Estimates from a network trained on simulations (not calculations).

When Ta and V on each other's sites in TaVO5 (Pnma) (charge: 0) is calculated with ML-r2SCAN meta-GGA, the swap energy ΔE_swap for two nearby atoms is 1.60 eV.